Surrogate-model predictions for materials that may not exist.

When MnCo3Se4 (P-43m, cubic) is calculated with ML-r2SCAN, the F_vib(298 K) is -25 meV/atom.

When CaCs2Cl6 (Immm, orthorhombic) is calculated with ML-r2SCAN+U, the F_vib(298 K) is -55 meV/atom.